Output of a DFT surrogate for materials that may not exist

film of cubic YZn (110) on tetragonal Mg₂NF (001)
functional: ML-r2SCAN+rVV10 with HSE06 band edges
remark: this method failed a lab check
E_c − E_F at the interface: 1.1 eV

hexagonal La₃CuGeSe₇ (P6₃)
functional: ML-r2SCAN+rVV10
average lattice thermal conductivity κ_L at 300 K without isotope scattering (Boltzmann transport equation, r2SCAN): 1.9 W/(m K)

orthorhombic RbCu₂VSe₄ (Ama2)
functional: ML-r2SCAN+rVV10
shear modulus: 12 GPa

orthorhombic DySc₂Bi (Cmcm)
functional: ML-r²SCAN
Drude plasma frequency: 1.9 eV